Crystal	Space group	System	Method	Remark	Result
Sr4Nb2WO12	No. 53	-	ML-r2SCAN	without LO-TO splitting	highest Γ-point phonon frequency 906 cm-1
lanthanum	No. 194	Ca at infinite dilution	ML-r2SCAN	-	ΔH_sol (elemental solute reference) 0.17 eV
BaLaCrO4	No. 107	-	ML-r2SCAN+U	-	average electron effective mass 0.69 m_0
cobalt dititanate	No. 63	neutral O-site vacancy, at the O-rich extreme	ML-r2SCAN+rVV10	-	defect formation energy 5.28 eV